Formula  Space group  Method  Result
trigonal Zr4Zn7  No. 165  ML-r2SCAN  cohesion energy 3.29 eV atom⁻¹
MoOS  P-6m2  ML-r²SCAN+rVV10 and r²SCAN  maximum longitudinal piezoelectric voltage coefficient 12 mV m/N
rhombohedral CaPuCl6  No. 148  ML-r²SCAN+rVV10  energy of the next same-spin conduction band above the lowest conduction band 0.05 eV
rhombohedral La4Ag3Ga  No. 166  ML-r2SCAN  longitudinal wave velocity 3.24 km s⁻¹
Y3AuGa12  P4/mmm  ML-r2SCAN  magnetic moment per atom 0.000 μB/atom
hexagonal Na3Si(NO3)F6  No. 194  ML-r2SCAN  frequency of the highest longitudinal optical (LO) mode at the Γ point 1502 cm^-1
tetragonal Tl8Rb4SiTe3F10  No. 139  ML-HSE06  magnetic moment per atom 0.000 μB/atom
monoclinic BaAlTaO5  No. 15  ML-HSE06  real part of the refractive index 1.90